Estimates for ideal, clean interfaces

At the ML-predicted r2SCAN+rVV10 level, β-Co(111)/orthorhombic silver thiophosphate (100) (remark: this method failed a lab check: work of separation) shows a work of interfacial separation of 1.6 J/m². At the ML-predicted r2SCAN+rVV10 level, fluorite-type PtIn2(110)/antifluorite potassium sulfide (110) (remark: this method failed a lab check: work of separation) shows a work of interfacial separation of 0.7 J/m². According to ML-predicted r2SCAN+rVV10, tetragonal dicobalt boride (211)/hexagonal scandium diboride (11-20) has a work of interfacial separation of 4.1 J/m². According to ML-predicted r2SCAN+rVV10, cubic scandium antimonide (100)/rhombohedral Pt3Te4(0001) has a work of interfacial separation of 0.5 J/m². At the ML-predicted r2SCAN+rVV10 level, the TiSi-terminated pentatitanium trisilicide (0001)/nickel(001) interface (remark: this method has passed no lab check, and failed one on pairs that react) shows a work of separation (WoS) of 4.4 J/m². At the ML-predicted r2SCAN+rVV10 level, tetragonal Bi2OS2(001)/orthorhombic antimony selenide (100) shows a work of interfacial separation of 0.3 J/m². According to ML-predicted r2SCAN+rVV10, orthorhombic scandium aluminate (100)/sillenite-type Bi12GeO20(110) has a work of interfacial separation of 1.2 J/m². At the ML-predicted r2SCAN+rVV10 level, tetragonal yttrium tetraboride (100)/body-centered cubic niobium(111) shows a work of interfacial separation of 3.1 J/m².